Ac2Nd2Ru4Se7S7 in Fd-3m by ML-PBEsol+U (remark: without LO-TO splitting) → ω_max(Γ) 363 cm^-1
Sr2MnHfS5 in Cmc21 by ML-r²SCAN (remark: without LO-TO splitting) → ω_max(Γ) 371 cm^-1
In2PtSe5 in I4_1 by ML-r²SCAN+rVV10 (remark: without LO-TO splitting) → ω_max(Γ) 234 cm^-1
Al3BiO6 in Pca2_1 by ML-r²SCAN (remark: without LO-TO splitting) → ω_max(Γ) 912 cm^-1
Al2B4CoFeO12 in Imma by ML-r²SCAN+U (remark: without LO-TO splitting) → ω_max(Γ) 1340 cm^-1
F8LiO32P8Pd3Re4 in P-1 by ML-r²SCAN+U (remark: without LO-TO splitting) → ω_max(Γ) 1241 cm^-1
K2MgP2S6 in P2_1/c by ML-r²SCAN+rVV10 (remark: without LO-TO splitting) → ω_max(Γ) 612 cm^-1
Ga2Li2Te7VY in P2 by ML-r²SCAN+rVV10 (remark: without LO-TO splitting) → ω_max(Γ) 302 cm^-1
AlBa4NbO8 in Cmmm by ML-r²SCAN (remark: without LO-TO splitting) → ω_max(Γ) 726 cm^-1
Bi2HgSe4 in P6_3/mmc by ML-r²SCAN+rVV10 (remark: without LO-TO splitting) → ω_max(Γ) 196 cm^-1
Lu2O6Sr in P6_3/mcm by ML-r²SCAN (remark: without LO-TO splitting) → ω_max(Γ) 920 cm^-1
Cl6HfTe8 in P-1 by ML-r²SCAN+rVV10 (remark: without LO-TO splitting) → ω_max(Γ) 283 cm^-1
KLi6BiO6 in R-3m by ML-r²SCAN (remark: without LO-TO splitting) → ω_max(Γ) 640 cm^-1
BBiMnY2 in Cmm2 by ML-r²SCAN (remark: without LO-TO splitting) → ω_max(Γ) 600 cm^-1
Sr11Al3Ga4 in P-3c1 by ML-r²SCAN (remark: without LO-TO splitting) → ω_max(Γ) 237 cm^-1
MgMnO8V2 in C2/m by ML-r²SCAN+U (remark: without LO-TO splitting) → ω_max(Γ) 967 cm^-1